Learned estimates of DFT results for possibly hypothetical materials (not simulated directly):

Within ML-r²SCAN, IrSn<sub>53</sub> (F-43m) is found to have an estimated band gap of 0.0 eV. Within ML-r²SCAN+rVV10, a cubic DyH<sub>2</sub>(111)/orthorhombic Zr<sub>2</sub>Se(100) junction (remark: this method failed a lab check) is found to have a work of separation of 1.4 J/m². ordered Mg<sub>0.25</sub>Hg<sub>0.75</sub>As<sub>4</sub> (P-1) was studied in ML-r²SCANh, where its static dielectric constant equals 17. Within ML-r²SCAN+rVV10 with HSE06 band edges, CuAu(101) on Sc2Si2O7(110) (thortveitite structure) is found to have an electron barrier of 2.2 eV. Within an ML model of a learned potential, a-Si<sub>0.82</sub>Mg<sub>0.18</sub>O<sub>1.37</sub>N<sub>0.3</sub> is found to have a density of 2.5 g/cm³. ThNi (Cmcm) was studied in ML-r²SCAN, where its resistivity at 300 K equals 21 μΩ cm. GaAs0.1875P0.8125/Al0.875Ga0.125P on Ge(110) was studied in ML-HSE06 + SOC (remark: this method failed a lab check), where its hole barrier from the first layer into the second equals 0.6 eV. Ta<sub>2</sub>CdPbO<sub>6</sub>F<sub>2</sub> (P2<sub>1</sub>/m) was studied in ML-r²SCAN, where its electronic permittivity equals 4.2. Rh on Ge's site in Rh2GeS5 (C2) was studied in ML-r²SCAN with HSE06 band edges (remark: further charges may be stable), where its transition level above valence band (+1/0) equals 0.4 eV. A neutral Sr vacancy (Vac<sub>Sr</sub>) in SrCuV<sub>2</sub>O<sub>7</sub> (Pnma) (Sr-rich) was studied in ML-r²SCAN, where its formation energy equals 10.1 eV. The (101) surface of Dy<sub>6</sub>SnGe<sub>2</sub>Ru<sub>6</sub> (I4/mmm) was studied in ML-BEEF-vdW, on RPBE's structures, where its adsorption energy of OH by BEEF-vdW equals -1.8 eV. Ag<sub>2</sub>CuCdF<sub>6</sub> (P2<sub>1</sub>/c) was studied in ML-r²SCAN (remark: without LO-TO splitting), where its highest zone-center phonon equals 485 cm-1.